Estimates, from a fitted model

# ML-estimated band gap [eV]; ML-estimated formation enthalpy [eV per atom]; ML-estimated dielectric constant
In1.44Sn0.56O3 = 2.8 -1.86 13.2
AgGa2AsSe2 = 1.3 -0.48 11.2
Er4Se3O4 = 1.8 -3.07 18.4
Ni2.85Co0.15ZnO4 = 3.4 -1.39 12.7
Al0.41Ga0.59N = 4.3 -1.11 9.4
TlAlSeTe = 1.4 -0.65 23.5
Ag6AsS5Br = 1.4 -0.19 12.4
Na2In2SiSe6 = 2.6 -0.86 9.2
Ba2FeCoO6 = 0.77 -2.15 17.9
P2Cu0.6Ag0.4 = 1.4 -0.14 13.3
La4S3O4 = 2.8 -3.20 17.5
Al0.98Co0.02S2 = 2.9 -1.07 7.7
Sr7Zn2Ga2P8 = 1.5 -1.05 14.9
Ag7P3Pb0.9Zn0.1S12 = 2.2 -0.31 13.9
BrF2LiO2 = 5.1 -1.13 5.9
CuIn0.95Ga0.05S2 = 1.5 -0.62 10.8
Yb0.9Sc0.1S = 0.9 -2.38 12.9
Rb2TeH6O10 = 3.8 -0.93 6.0
AgSnGeInS5 = 2.0 -0.47 22.4
Sr3.99Bi6Se13Zn0.01 = 0.56 -0.97 87
CClP = 4.2 0.25 4.37
Ca4RhSbO8 = 2.4 -2.58 13.2
LaRe3H6O15 = 3.8 -1.67 7.3
AsZn2BiO6 = 3.0 -1.58 14.4
Y0.96Pr0.04H3 = 2.6 -0.63 17.1
LuMnAlCd2Te7 = 1.1 -0.69 14.1
Cl4Te0.4Zr0.6 = 3.3 -1.46 6.7
Ba2PBr = 1.8 -1.80 13.1
YBaCo3.85Cu0.15O7 [#33] = 1.5 -2.08 13.6
Tm2CuGe4O12 = 3.5 -2.41 9.5
NaInS1.72Se0.28 = 2.8 -1.07 14.8
Ba3LaBiTeO9 = 2.7 -2.51 32.2